Surrogate-model predictions

According to surrogate r2SCAN+rVV10, R-3m PdCoO2(01-15) on Pbcn Mo2C(111) has a work of separation of 4 J/m².
At the surrogate r2SCAN+rVV10 level, a cubic TaC (100)/rhombohedral Y2C (0001) junction shows a work of separation of 2.6 J/m².